ordered In0.75Al0.25P (P-43m) was studied in ML-HSEsol, where its predicted band gap equals 2.06 eV.
Within ML-r²SCAN with HSE06 band edges, Co on the Zn site in kesterite ZnAg2GeSe4 (under the most favorable growth conditions for the defect) (remark: further charges may be stable) is found to have a formation energy with Fermi level in mid gap of 0.15 eV.
Within ML-DFT (r2SCAN), Mn2SiP4O14 (C2/c) is found to have a shear modulus of 39.7 GPa.
Ti vacancy in CaTiO3 (P63/mmc) was studied in ML-hybrid DFT (HSE06) (remark: further charges may be stable), where its transition level above valence band (0/-1) equals 1.15 eV.
Within ML-r²SCAN with HSE06 band edges, Cr3Ga on top of Ge(111) (remark: this method failed a lab check) is found to have an electron barrier of 0.56 eV.
Within ML-DFT (r2SCAN), MnY4OS6 (P6_3mc) is found to have a mean electron effective mass of 2.69 electron masses.
SiO2/HfO2 (amorphous, oxide dipole layer with Mg/Ta = 50/50, Mg + Ta dose: 3.6×10¹⁴ atoms/cm²) was studied in ML-DFT (r2SCAN) (remark: a learned potential made the glass; this method failed a lab check; the HfO2 is largely crystalline), where its threshold shift equals -0.162 V.
Within ML-DFT (r2SCAN), a dilute Si solute in Nb (Im-3m) is found to have a heat of solution from its element of -1.10 eV.
Pd3Cs2Se4 (Fmmm) was studied in ML-hybrid DFT (HSE06), where its predicted band gap equals 1.82 eV.
Within ML-hybrid DFT (HSE06), Ag12SeO7 (R-3) is found to have a predicted band gap of 0.00 eV.
MnPtNiGe (F-43m) was studied in ML-DFT (r2SCAN), where its shear modulus equals 22.1 GPa.
Within ML-hybrid DFT (HSE06), a-Si0.53Y0.33Sc0.14O1.219N0.364 (remark: a learned potential made the glass) is found to have a predicted gap with tail states of 4.55 eV.